junction between β-Al₁.₅Ga₀.₅O₃ and β-Al₀.₇₅Ga₁.₂₅O₃ grown on β-AlIn₀.₂₅Ga₀.₇₅O₃(001)
functional: an ML model of a dielectric-dependent hybrid with spin–orbit coupling
remark: this method failed a lab check
valence band discontinuity ΔE_v (positive if higher in the first layer): -0.2 eV

ordered AlSb₀.₅As₀.₅ [I4̄2d], Cr_Al center
functional: an ML model of the study of a defect (r2SCAN+rVV10, against HSE06's band edges)
remark: further charges may be stable
defect formation energy at mid-gap under the most favorable growth conditions: 1.5 eV

CdS0.5625Te0.4375/Al0.8125Ga0.1875As0.4375Sb0.5625 on Hg0.5Mg0.5Se(001)
functional: ML-HSE06 with spin–orbit coupling
remark: this method failed a lab check
valence band discontinuity ΔE_v (positive if higher in the first layer): -0.7 eV

amorphous As11Se85Te4
functional: ML-r2SCAN+rVV10
remark: a learned potential made the glass
modulus of elasticity in tension: 12 GPa